Q: What does ML-DFT-r2SCAN give for the (210) surface of Sr3HfO5 [C2]?
A: The ionization potential is 4.01 eV.

Task: estimate the ML-r2SCAN+rVV10 result for a (001) slab of tetragonal NpTe4 [P4/nbm].
Answer: ionization potential 5.07 eV